* I4/mmm Sr2ZnN2(001) on top of F-43m CdTe(110): ML-r²SCAN+rVV10 (remark: this method failed a lab check) work of separation 0.6 J/m^2
* Cmc2_1 Si2N2O(010) on top of I4_1/amd YSi2(001): ML-r²SCAN+rVV10 (remark: this method failed a lab check) work of separation 1.9 J/m^2
* P6_3/mmc Ti2AlC(0001) on top of C2/c Y2SiO5(11-1): ML-r²SCAN+rVV10 (remark: this method failed a lab check) work of separation 1.8 J/m^2
* P63/mmc SrCuAs(0001) on Fm-3m ZrB12(100): ML-r²SCAN+rVV10 (remark: this method failed a lab check) work of separation 1.6 J/m^2